Surrogate-model predictions (not first-principles results):

Calculations on triclinic Na7VCr3FeO11 (#1) with ML-r2SCAN+U yield a predicted energy band gap of 1.39 eV.